Rough figures, taken from calculations and perturbed at random.

Turning to the La2Ni3–Ga2AsSb(001) interface (remark: this method failed its lab check), the approximate r2SCAN with HSE06 band edges p-type Schottky barrier amounts to about 0.28 eV.
As for a bilayer with CF on top of BiTeBr (remark: this method failed a lab check: barrier for holes), the VBM of BiTeBr relative to CF with approximate r2SCAN+rVV10 with HSE06 band edges comes out at about 1.90 eV.
Estimated binding energy Eb for S_Si^0 + Cl_i^+ → (S_Si-Cl_i)^+ (isolated defects minus complex) for the S–Cl complex (S_Si–Cl_i) in Si (approximate r²SCAN): 1.6 eV.
The transition level ε(3+/+) measured from the VBM obtained with approximate r²SCAN for the La–S complex (La_Hf–S_O) in monoclinic HfO2 (P2_1/c, #14) (remark: the host may rearrange around La_Hf–S_O(+3); a level of La_Hf–S_O may be missing) is 1.02 eV.
Entry for Fe_i diffusion in cubic Y2O3 (Ia-3, #206, bixbyite, charge state +3, unpaired electrons: 5): approximate HSE migration barrier in all three dimensions = 1.5 eV.
Turning to the Ba–Sr complex (Ba_Hf–Sr_Hf) in baddeleyite-type HfO2 (remark: the host may rearrange around Ba_Hf–Sr_Hf(0)), the approximate HSE transition level ε(0/2−) measured down from the CBM amounts to about 3.68 eV.
Approximate HSE metastable transition level ε(4+/3+) measured down from the CBM for N on O's site next to Y on Zr's site in ZrSiO4 (I41/amd) (remark: N_O–Y_Zr(+4) may not be converged; the host may rearrange around N_O–Y_Zr(+4)): about 5.06 eV.
